- orthorhombic Ca2 O5 Sc2 (Pca21, no. 29): ML-r2SCAN hole mass 2.18 m_e
- monoclinic Al1 S5 Zr6 (C2/m, no. 12): ML-r2SCAN bulk modulus 122 GPa
- tetragonal Cl30 K18 Mg3 Y2 (I4/mmm, no. 139): ML-r2SCAN+rVV10 bulk modulus 21.5 GPa
- ZrGe–GaN (0001) interface: ML-r2SCAN interface energy 0.85 J/m²
- hexagonal Al1 C2 Sn2 Ti1 (P63/mmc, no. 194), neutral missing C atom, C-rich: ML-r2SCAN formation energy 1.81 eV
- glassy Te55Ga34As11: ML-r2SCAN+rVV10 (remark: a learned potential made the glass) Young's modulus 28.4 GPa
- YbGa2Al2 (I4/mmm), (100) surface: ML-r2SCAN work function 4.09 eV
- tetragonal Al6 Na2 Sr1 Y6 (I4/mmm, no. 139): ML-r2SCAN phonon-limited resistivity at 300 K 63 μΩ cm
- MgBeSn2P4 (I-4), C on P's site: ML-HSE06 (remark: further charges may be stable) transition level above valence band (0/-1) 0.13 eV
- orthorhombic Fe1 Ge2 La1 Mn2 Si5 (Pnma, no. 62): ML-r2SCAN bulk modulus 121 GPa
- triclinic Ge4 Mn3 V3 (P-1, no. 2): ML-r2SCAN formation energy -0.22 eV per atom
- orthorhombic Bi1 O8 Ru1 Sc2 (Cmmm, no. 65): ML-HSE06 electronic permittivity 6.35
- tetragonal Mo1 Ni6 O12 W1 (P4mm, no. 99), (001) facet: ML-r2SCAN+U surface energy 0.89 J/m²
- α-FeSi2–AlGaSb2 (110) interface: ML-r2SCAN interface energy 1.59 J/m²
- rhombohedral B3 N1 S3 (R-3m, no. 166): ML-r2SCAN hole mass 0.85 m_e
- MgSe (P63mc), Sc on Se's site, in the growth that favours it most: ML-r2SCAN+rVV10 with HSE06 band edges (remark: further charges may be stable) formation energy with Fermi level in mid gap 2.91 eV